| Crystal | Symmetry | Theory | Solar absorptance αs (opaque) [%] |
|---|---|---|---|
| Gd10TaSbPt6Au | P31m | ML-r2SCAN meta-GGA | 46.5 |
| CaScN | P4/nmm | ML-r2SCAN+rVV10 | 59.4 |
| Sr5CoAg2 | Pbam | ML-r2SCAN meta-GGA | 39.0 |
| TlCdPd6 | Pnnm | ML-r2SCAN meta-GGA | 35.7 |
| Hf3RhAl3Si2 | P-62m | ML-r2SCAN meta-GGA | 45.2 |
| YZn3Si2Bi4 | Cmc21 | ML-r2SCAN+rVV10 | 40.0 |
| CaAuZn6 | P4/mmm | ML-r2SCAN meta-GGA | 18.0 |
| Cu9ZnPt2 | P4/mmm | ML-r2SCAN meta-GGA | 27.9 |
| BaNiFIn2 | C2/m | ML-r2SCAN meta-GGA | 47.6 |
| AgAl8 | I4/mmm | ML-r2SCAN meta-GGA | 11.9 |
| ScAuCu4 | C222 | ML-r2SCAN+rVV10 | 40.6 |
| MgTa5Rh6 | Immm | ML-r2SCAN meta-GGA | 40.2 |
| TiFeNiSb8Ru | P2/m | ML-r2SCAN meta-GGA | 44.1 |
| YCu3B2 | P6/mmm | ML-r2SCAN meta-GGA | 39.5 |
| LaRu2Zn3 | C222 | ML-r2SCAN meta-GGA | 40.2 |
| Cu2Sn | P63/mmc | ML-r2SCAN meta-GGA | 26.2 |
| Zr3IrPt2MgIn2 | Amm2 | ML-r2SCAN meta-GGA | 46.5 |
| LaBaAl3 | I4mm | ML-r2SCAN meta-GGA | 43.8 |
| BaSrAl | P4/nmm | ML-r2SCAN+rVV10 | 46.3 |
| Ag3In4Zn | I4/mmm | ML-r2SCAN meta-GGA | 15.2 |
| Sr2PtP2 | P-6m2 | ML-r2SCAN meta-GGA | 59.5 |
| PrAuSn | P63/mmc | ML-r2SCAN meta-GGA | 47.4 |
| ordered Hf1.5Ti0.5CoRh6 | Cm | ML-r2SCAN meta-GGA | 34.5 |
| SrCaPd5As2 | P4/mmm | ML-r2SCAN meta-GGA | 43.2 |